Output of a DFT surrogate for real and hypothetical materials

Calculations on Sb4IrOsRu2 (space group P42/nmc, tetragonal) with ML-r2SCAN yield a highest plasma frequency of 4.47 eV.
With ML-r2SCAN, we obtain for RbBi(NO3)Cl3 (space group P21/c) an electron density of states mass of 7.0 m_e.